# Neural-network predictions for known or invented materials

Formula, Symmetry, Method, Remark, Estimated energy band gap [eV]
orthorhombic MgGaAsTe, "Pca21, orthorhombic", ML-HSE06 hybrid DFT, -, 1.93
Na3La3HfSe8, R-3m, ML-HSE06 hybrid DFT, -, 2.48
monoclinic KPtAsF2, "P21, monoclinic", ML-HSE06 hybrid DFT, -, 1.36
hexagonal CsYO2, "P63/mmc, hexagonal", ML-HSE06 hybrid DFT, -, 4.30
monoclinic Hf3Mg2Hg6GeO16, "C2/c, monoclinic", ML-HSE06 hybrid DFT, -, 3.13
Ba4Ge2O, P21/m, ML-HSE06 hybrid DFT, -, 0.00
C16H15IN2, P-1, ML-HSE06 hybrid DFT, -, 3.52
triclinic Ba2SrTe2Pb3SO18, "P-1, triclinic", ML-DD-RSH-CAM with spin-orbit coupling, -, 4.68
cubic LiCaP, "F-43m, cubic", ML-HSE06 hybrid DFT, -, 2.33
Tl2CaUTe4, P2/m, ML-HSE06 hybrid DFT, -, 1.18
monoclinic CdCr3(SO4)6, "Cc, monoclinic", ML-HSE06 hybrid DFT, -, 1.16
trigonal NaLaMgH6, "P3, trigonal", ML-HSE06 hybrid DFT, -, 4.08
BaLaAlTiO6, F-43m, ML-HSE06 hybrid DFT, -, 4.32
rhombohedral La7MgMn4Fe3O24, "R3, rhombohedral", ML-HSE06 hybrid DFT, -, 3.04
triclinic C6H9NO7S, "P-1, triclinic", ML-HSE06 hybrid DFT, -, 4.06
monoclinic CaLaSiH6Te, "P2/m, monoclinic", ML-GW (G0W0 from r2SCAN), -, 2.64
Ba8Sr3Nb12O28, I4mm, ML-HSE06 hybrid DFT, -, 0.00
monoclinic Rb2Mn2S3, "C2/c, monoclinic", ML-HSE06 hybrid DFT, -, 3.38
monoclinic Ag2Te2Se, "C2/m, monoclinic", ML-HSE06 hybrid DFT, -, 0.00
tetragonal In2CdS3, "I4/mmm, tetragonal", ML-HSE06 hybrid DFT, -, 0.00
triclinic AgCu2IrCl8, "P-1, triclinic", ML-HSE06 hybrid DFT, -, 0.38
BeAl4S7, P21, ML-HSEsol, -, 4.21
triclinic Cs14SmAgTe23, "P1, triclinic", ML-HSE06 hybrid DFT, 4f levels left out, 1.30
monoclinic VO(AsO4), "P21/c, monoclinic", ML-HSE06 hybrid DFT, -, 3.83
orthorhombic Li2BeSnS4, "Pna21, orthorhombic", ML-HSE06 hybrid DFT, -, 3.55
Sc2AsP, P4/mmm, ML-HSE06 hybrid DFT, -, 0.00
trigonal HgRe2O8, "P-3m1, trigonal", ML-GW (G0W0 from r2SCAN), -, 5.73
Fr2KYCl6, Fm-3m, ML-HSE06 hybrid DFT, -, 6.53
monoclinic Cs3Ga7Si6Sb4, "C2, monoclinic", ML-HSE06 hybrid DFT, -, 0.95
rhombohedral La3SbO3, "R-3, rhombohedral", ML-HSE06 hybrid DFT, -, 1.05
Cs4Th8Ag3Te9, P63/mmc, ML-HSE06 hybrid DFT, -, 0.00
In3Ga3Sb4P2, P21/c, ML-G0W0 with spin-orbit coupling, -, 0.52